Machine-learning estimates, not calculations

- monoclinic InGaZnO4 [P2/m, No. 10], Fe_Ga-Be_Ga, ordered alloy: ML-estimated HSE06 (remark: shallow levels aren't counted) acceptor level (0/1-) below Ec 2 eV
- HfZrO4 [Pc], Mg on Hf's site next to a vacancy of Zr, an ordered alloy: surrogate HSE06 Eb ((Mg_Hf-V_Zr) (q = 0) from Mg_Hf (q = 0) + V_Zr (q = 0), positive = bound) 1.54 eV